{"compound": "NbO2F", "space_group": "Cmcm", "system": "Nb on O's site, in the growth that favours it most", "method": "ML-r2SCAN with HSE06 band edges", "remark": "further charges may be stable", "formation energy with Fermi level in mid gap [eV]": -1.14}
{"compound": "GeCdBS3", "space_group": "Cc", "system": "(010) facet", "method": "ML-r2SCAN+rVV10", "ionization potential [eV]": 5.50}
{"compound": "FeSb2IrF8", "space_group": "Cmmm", "method": "ML-r2SCAN+U", "estimated band gap [eV]": 0.53}
{"compound": "CdZn3Te4", "space_group": "R3m", "method": "ML-GW (G0W0 from HSE06)", "estimated band gap [eV]": 2.26}
{"compound": "La5Gd3O12", "space_group": "P1", "system": "calculated at 300 K", "method": "ML-r2SCAN meta-GGA", "isotopically pure lattice thermal conductivity [W/(m K)]": 5.9}
{"compound": "InBO3(10-11) with a Sc2C(01-11) overlayer", "method": "ML-r2SCAN+rVV10 with HSE06 band edges", "remark": "this method failed a lab check", "electron barrier [eV]": 0.32}
{"compound": "crystalline Ti electrode on a-ZrO2, interfacial oxygen 7 nm⁻²", "method": "ML-r2SCAN meta-GGA", "remark": "a learned potential made the glass", "unrelaxed work of separation [J/m²]": 4.06}
{"compound": "β-Al1.25Ga0.75O3/β-Al1.25In0.5Ga0.25O3 heterostructure grown on β-AlIn0.25Ga0.75O3(−201)", "method": "an ML model of a dielectric-dependent hybrid + SOC", "remark": "this method failed a lab check", "electron barrier from the first layer into the second [eV]": -0.43}
{"compound": "InP/In0.8125Al0.1875As0.625Sb0.375 heterostructure grown on GaSb(001)", "method": "ML-HSE06 + SOC", "remark": "this method failed a lab check", "hole barrier from the first layer into the second [eV]": -0.52}
{"compound": "Sr3GeO5", "space_group": "P4/nmm", "method": "ML-G0W0 from HSE06 with spin-orbit coupling", "estimated band gap [eV]": 5.68}
{"compound": "Ba3Al2Ge3", "space_group": "Cmcm", "method": "ML-r2SCAN+rVV10", "estimated band gap [eV]": 0.00}
{"compound": "CsNa2CdF5", "space_group": "Immm", "method": "ML-r2SCAN meta-GGA", "estimated band gap [eV]": 5.05}
{"compound": "GaAs0.8125P0.1875/InP heterostructure grown on GaAs(110)", "method": "ML-HSE06 + SOC", "remark": "this method failed a lab check", "hole barrier from the first layer into the second [eV]": 0.14}
{"compound": "Fm-3m Pt(100) on I4/mmm MoSi2(001)", "method": "ML-r2SCAN+rVV10", "remark": "this method failed a lab check", "work of separation [J/m²]": 5.40}
{"compound": "Th4Ga15Mg", "space_group": "P4/mmm", "method": "ML-BEEF-vdW", "formation energy [eV/atom]": -0.41}
{"compound": "Zr3Mo2O", "space_group": "P4132", "system": "neutral Zr vacancy, Zr-rich", "method": "ML-r2SCAN meta-GGA", "formation energy [eV]": 3.17}
{"compound": "Na4AlNH4", "space_group": "Cmc21", "method": "ML-r2SCAN+rVV10", "formation energy [eV/atom]": -0.38}
{"compound": "Hf2Ca3Ga4", "space_group": "Cmcm", "method": "ML-DFT (PBEsol)", "estimated band gap [eV]": 0.00}
{"compound": "LaScO3/K0.5Ag0.5TaO3 heterostructure grown on LaScO3(001)", "method": "an ML model of a dielectric-dependent hybrid + SOC", "remark": "this method failed a lab check", "electron barrier from the first layer into the second [eV]": -2.38}
{"compound": "V2Se5 homobilayer", "method": "ML-r2SCAN+rVV10", "remark": "this method failed a lab check", "work of separation [J/m²]": 0.337}
{"compound": "Al0.5625Ga0.4375P0.25Sb0.75/ZnSe0.75Te0.25 heterostructure grown on Ge(110)", "method": "ML-HSE06 + SOC", "remark": "this method failed a lab check", "hole barrier from the first layer into the second [eV]": 1.16}
{"compound": "ZnSc2N3", "space_group": "Pnma", "system": "(010) facet", "method": "ML-RPBE", "adsorption energy of O by RPBE [eV]": 0.59}
{"compound": "Ge0.875Sn0.125/Si0.4375Ge0.5625 heterostructure grown on Si(001)", "method": "ML-HSE06 + SOC", "remark": "this method failed a lab check", "hole barrier from the first layer into the second [eV]": 0.73}
{"compound": "α-Ga2O3(0001)–YIr2 interface", "method": "ML-r2SCAN meta-GGA", "interface energy [J/m²]": -1.58}